Surrogate-model predictions for possibly hypothetical materials (not calculations):

Calculations on TlSrSCl (space group F222) with ML-r2SCAN+rVV10 yield a shear modulus of 13.3 GPa.

With ML-r2SCAN on a learned potential's paths, we obtain for vacancy-mediated vanadium self-diffusion in PtNi6V (space group P-6m2) (path: the easiest) an activation barrier for hopping of 1.75 eV.